Machine-learning estimates, not calculations

AlAs (space group F-43m), vacancy-mediated Si diffusion, zinc-blende, on Al's site, paired with a vacancy of Al, charge -2; surrogate r2SCAN; rate-limiting migration barrier 2.35 eV
cuprite Cu2O, Re interstitial in charge state +3; surrogate r2SCAN; hopping barrier for long-range diffusion 1.34 eV
NiSi (space group Pnma), Si-site Pd with an adjacent Si vacancy, orthorhombic; estimated r2SCAN; migration barrier 1.7 eV
GeO2 (space group P3121), Br migration by the vacancy mechanism, α-quartz, on O's site, paired with a vacancy of O, charge +1; estimated r2SCAN; migration barrier 3.36 eV
C (space group Fd-3m), migration of interstitial Y, diamond-cubic, charge +3; ML-r2SCAN; kinetic barrier to long-range diffusion 2.74 eV
ZnSe (space group F-43m), S atom at an interstitial site in charge state -2, zinc-blende; ML-estimated r2SCAN; migration barrier 1.06 eV
AlN (space group P63mc), 0 state of C interstitial, wurtzite; estimated r2SCAN; kinetic barrier to long-range diffusion 2.07 eV
Nb, vacancy-mediated Re_Nb (V_Nb partner), bcc; estimated r2SCAN; hopping barrier for long-range diffusion 1.79 eV